These calculated values have been blurred a little, so none is exact

[approximate HSE06] hafnium oxide (#29), native O interstitial adjacent to the H interstitial: binding energy of the complex for Fermi energy at the conduction band edge (positive means attraction) = 0.3 eV
[approximate HSE06] zinc-blende ZnSe, H interstitial adjacent to an In-on-Zn substitution: binding energy of the complex for In_Zn¹⁺ + Hᵢ¹⁻ ⇌ (In_Zn–Hᵢ)⁰ (positive means attraction) = 0.78 eV
[approximate HSE06] tungstenite (tungsten disulfide) (#194), Cl-on-S substitution adjacent to a Cl-on-S substitution: binding energy of the complex for Cl_S⁰ + Cl_S⁰ + e⁻ ⇌ (Cl_S–Cl_S)¹⁻ (positive means attraction) = 0.46 eV
[approximate HSE06] θ-alumina (#12), Al vacancy defect adjacent to a N-on-O substitution (remark: N_O–v_Al(-4) may not be converged; N_O–v_Al can rearrange into a lower defect; v_Al(-3) may not be converged): binding energy of the complex for N_O¹⁻ + Vac_Al³⁻ ⇌ (N_O–Vac_Al)⁴⁻ (positive means attraction) = -1.46 eV
[approximate HSE06] bixbyite indium oxide, F-on-O substitution adjacent to a C-on-O substitution: binding energy of the complex for C_O²⁺ + F_O¹⁺ + 4 e⁻ ⇌ (C_O–F_O)¹⁻ (positive means attraction) = 0.23 eV
[approximate HSE06] h-boron nitride (#194), H interstitial adjacent to a B vacancy defect (remark: v_B can rearrange into a lower defect): binding energy of the complex for Vac_B¹⁻ + Hᵢ¹⁺ ⇌ (Vac_B–Hᵢ)⁰ (positive means attraction) = 3.98 eV
[approximate HSE06] wurtzite AlN (P63mc), Ca on Al's site next to a vacancy of Al (remark: Ca_Al–v_Al can rearrange into a lower defect; v_Al can rearrange into a lower defect): binding energy of the complex for Ca_Al¹⁻ + Vac_Al²⁻ ⇌ (Ca_Al–Vac_Al)³⁻ (positive means attraction) = -0.42 eV
[approximate HSE06] zinc-blende Si₀.₅Ge₀.₅ (#216), O interstitial adjacent to a B-on-Ge substitution, ordered arrangement of the alloy atoms: binding energy of the complex for B_Ge¹⁻ + Oᵢ⁰ ⇌ (B_Ge–Oᵢ)¹⁻ (positive means attraction) = 1.01 eV
[approximate HSE06] monoclinic gallium oxide, Al-on-Ga substitution adjacent to an Al-on-Ga substitution: binding energy of the complex for Al_Ga⁰ + Al_Ga⁰ ⇌ (Al_Ga–Al_Ga)⁰ (positive means attraction) = -0.03 eV
[approximate HSE06] wurtzite GaN (P63mc), Be on Ga's site next to interstitial H: binding energy of the complex for neutral defects (positive means attraction) = 4.78 eV
[approximate HSE06] 4H-silicon carbide, O interstitial adjacent to C on the Si site (remark: C_Si–O_i(+3) can rearrange into a lower defect; the host may rearrange around C_Si–O_i(+3); C_Si–O_i can rearrange into a lower defect): binding energy of the complex for C_Si⁰ + Oᵢ¹⁺ + 2 h⁺ ⇌ (C_Si–Oᵢ)³⁺ (positive means attraction) = 1.61 eV
[approximate HSE06] wurtzite zinc oxide, Zn vacancy defect adjacent to an Ag-on-Zn substitution: binding energy of the complex for Ag_Zn⁰ + Vac_Zn²⁻ ⇌ (Ag_Zn–Vac_Zn)²⁻ (positive means attraction) = 0.3 eV
[approximate HSE06] silicon-I, Cr interstitial adjacent to a substitutional Sn dopant: binding energy of the complex for Sn_Si⁰ + Crᵢ¹⁺ ⇌ (Sn_Si–Crᵢ)¹⁺ (positive means attraction) = -0.28 eV
[approximate HSE06] zinc-blende InP (F-43m), O on P's site next to S on P's site (remark: the host may rearrange around O_P–S_P(0)): binding energy of the complex for O_P⁰ + S_P¹⁺ + e⁻ ⇌ (O_P–S_P)⁰ (positive means attraction) = 0.68 eV
[approximate HSE06] alpha-quartz GeO2 (P3121), Al on Ge's site next to Y on Ge's site (remark: Al_Ge–Y_Ge can rearrange into a lower defect; Y_Ge can rearrange into a lower defect): binding energy of the complex for Al_Ge⁰ + Y_Ge⁰ ⇌ (Al_Ge–Y_Ge)⁰ (positive means attraction) = 1.89 eV
[approximate HSE06] ZnTe (F-43m), N on Te's site next to a vacancy of Te (remark: N_Te–v_Te can rearrange into a lower defect; v_Te can rearrange into a lower defect): binding energy of the complex for neutral defects (positive means attraction) = 0.9 eV
[approximate HSE06] ordered Hf₀.₅Zr₀.₅O₂ (#7), C-on-O substitution adjacent to an Al-on-Zr substitution, ordered arrangement of the alloy atoms: binding energy of the complex for neutral defects (positive means attraction) = 3.54 eV
[approximate HSE06] CuAu-I ordered In₀.₅Ga₀.₅As, As vacancy defect adjacent to a Zn-on-Ga substitution, ordered arrangement of the alloy atoms: binding energy of the complex for Fermi energy at the valence band edge (positive means attraction) = 0.48 eV
[approximate HSE06] cubic gallium arsenide, Si-on-Ga substitution adjacent to a S-on-As substitution: binding energy of the complex for S_As¹⁺ + Si_Ga¹⁺ + 2 e⁻ ⇌ (S_As–Si_Ga)⁰ (positive means attraction) = 0.48 eV
[approximate HSE06] α-quartz SiO2 (P3221), Hf on Si's site next to N on O's site: binding energy of the complex for Hf_Si⁰ + N_O¹⁺ ⇌ (Hf_Si–N_O)¹⁺ (positive means attraction) = 0 eV
[approximate HSE06] zinc-blende ZnS (F-43m), Na on Zn's site next to a vacancy of Zn (remark: the host may rearrange around Na_Zn–v_Zn(0); Na_Zn–v_Zn can rearrange into a lower defect): binding energy of the complex for neutral defects (positive means attraction) = 1.38 eV
[approximate HSE06] diamond-cubic Ge (Fd-3m), Bi on Ge's site next to a vacancy of Ge: binding energy of the complex for neutral defects (positive means attraction) = 2 eV
[approximate HSE06] zircon (ZrSiO₄), Zr vacancy defect adjacent to an O vacancy defect (remark: the host may rearrange around v_O–v_Zr(+2); v_O–v_Zr(+2) may not be converged; the host may rearrange around v_Zr(0)): binding energy of the complex for Vac_O²⁺ + Vac_Zr⁰ ⇌ (Vac_O–Vac_Zr)²⁺ (positive means attraction) = 1.99 eV
[approximate HSE06] beta-Si3N4 (P63/m), Al on Si's site next to C on Si's site: binding energy of the complex for Al_Si⁰ + C_Si⁰ ⇌ (Al_Si–C_Si)⁰ (positive means attraction) = 0.78 eV
[approximate HSE06] tetragonal strontium titanate, Sc-on-Ti substitution adjacent to a Mg-on-Ti substitution (remark: sensitive to the host's soft mode; the perfect host can distort, which the reference lacks; Mg_Ti–Sc_Ti(0) has rearranged away from the named sites; the host may rearrange around Mg_Ti–Sc_Ti(0); the host may rearrange around Mg_Ti(0)): binding energy of the complex for Mg_Ti⁰ + Sc_Ti¹⁻ + h⁺ ⇌ (Mg_Ti–Sc_Ti)⁰ (positive means attraction) = -0.21 eV
[approximate HSE06] hexagonal lanthanum oxide (#164), Hf-on-La substitution adjacent to an Al-on-La substitution (remark: a level of Hf_La(0) may be missing): binding energy of the complex for Al_La¹⁻ + Hf_La⁰ ⇌ (Al_La–Hf_La)¹⁻ (positive means attraction) = 0.02 eV
[approximate HSE06] monoclinic zirconia (#14), Nb-on-Zr substitution adjacent to a Cl-on-O substitution: binding energy of the complex for Cl_O¹⁺ + Nb_Zr⁰ ⇌ (Cl_O–Nb_Zr)¹⁺ (positive means attraction) = 0.33 eV
[approximate HSE06] wurtzite beryllium oxide, Be vacancy defect adjacent to a Be vacancy defect (remark: v_Be–v_Be can rearrange into a lower defect): binding energy of the complex for Vac_Be¹⁻ + Vac_Be¹⁻ ⇌ (Vac_Be–Vac_Be)²⁻ (positive means attraction) = -0.13 eV
[approximate HSE06] 2H-tungsten diselenide, Ta-on-W substitution adjacent to a N-on-Se substitution: binding energy of the complex for N_Se¹⁻ + Ta_W¹⁻ ⇌ (N_Se–Ta_W)²⁻ (positive means attraction) = -0.52 eV
[approximate HSE06] rutile (titanium dioxide), Ti vacancy defect adjacent to a Nb-on-Ti substitution (remark: sensitive to the host's soft mode; the host may rearrange around Nb_Ti–v_Ti(+1); the host may rearrange around v_Ti(0)): binding energy of the complex for Fermi level at the host's own trapped hole's level (positive means attraction) = -0.01 eV
[approximate HSE06] MgO (Fm-3m), N on O's site next to interstitial H: binding energy of the complex for N_O¹⁻ + Hᵢ¹⁻ ⇌ (N_O–Hᵢ)²⁻ (positive means attraction) = -0.61 eV
[approximate HSE06] zinc-blende boron arsenide, H interstitial adjacent to As on the B site: binding energy of the complex for neutral defects (positive means attraction) = 1.5 eV